In place of calculations or measurements, all entries below give a machine-learned model's estimate of what the named method would yield. Some random noise has been added.

We report the ML-HSE06 binding energy (separated minus paired, all defects neutral) for the nearest-neighbour configuration of a single Au atom replacing Si and one Ta atom in place of a host Hf atom in HfSiO4 (I41/amd) as 5.0 eV.
As for the 1NN complex of C on the N sublattice with a single F interstitial in bulk hexagonal BN, the neutral-pair binding energy with ML-HSE06 comes out at about 1.4 eV.
The short answer is that the ML-HSE06 binding energy (neutral pair relative to its separate neutral parts, positive if bound) for an interstitial Au atom immediately neighbouring substitutional Cu on the Zr site in ZrSiO4 is 4.2 eV.
ML-HSE06 puts the pair binding strength (energy by which the neutral pair lies below its separate neutral constituents) for Fe occupying one Ge site and Ca on the Ge sublattice side by side in SiGe (F-43m) at about 1.3 eV.
The segregation energy (best interface site versus semiconductor bulk, negative values favour pile-up) for the Ta_i defect at the junction of ScGe and Ge(001) (remark: an idealized interface), according to ML-r2SCAN, is -1.97 eV.
With exchange and correlation described by ML-r2SCAN, the segregation energy (dopant energy at the best interface site minus that inside the semiconductor) for SrSi on Si(110) with an extra Sc atom between lattice sites at the interface (remark: an idealized interface) is -1.62 eV.
If you need the binding energy (energy released when two neutral defects form a neutral pair) for Sb at a site normally held by Ga with Sc at a site normally held by Ga as its nearest neighbour in Ga2O3 (C2/m), ML-HSE06 gives 0.3 eV.
Method: ML-r2SCAN+rVV10; property: relaxed work of adhesion; structure: NiAl(110) deposited over 5.1 atoms/nm² of Al on Mo2C(111) (ζ-Fe2N structure) (remark: this method has passed no lab check, and failed one on pairs that react); value: 2.77 J/m².
Method: ML-HSE06; property: pair dissociation energy (energy needed to split the neutral pair into isolated neutral defects); structure: SiGe, ordered as zinc blende (the real alloy is random) with Bi at a site normally held by Si sitting right next to Se on the Ge sublattice; value: 0.78 eV.
